# Values estimated by a neural network for possibly hypothetical materials (not first-principles results)

ML-r2SCAN+rVV10 with HSE06 band edges gives TiSi2-type RuAl2(111) covered by tetragonal BiOCl(001), coincidence cell 2 a valence offset (film less substrate) of -4.03 eV.
ML-r2SCAN+rVV10 gives tetragonal HfO2(100) on a cubic Ge(100) substrate, coincidence cell 3 (remark: this method failed a lab check) a work of separation of 1.11 J/m².